Task: estimate the ML-r2SCAN result for intermetallic Ca₃RuIn₈ [R3m, rhombohedral].
Answer: modulus of rigidity (G) 28.6 GPa